Compound  Functional  n-SBH [eV]
Pd(111) on WO3(001) (monoclinic tungsten trioxide structure)  ML-r²SCAN+rVV10 with HSE06 band edges  0.35
Ga(010) on HfSiO4(100) (zircon structure)  ML-r²SCAN+rVV10 with HSE06 band edges  2.51
ZnO(11−20) covered by Os(0001)  ML-r²SCAN+rVV10 with HSE06 band edges  0.21
NaTaO3(001) covered by Re(0001)  ML-r²SCAN+rVV10 with HSE06 band edges  0.32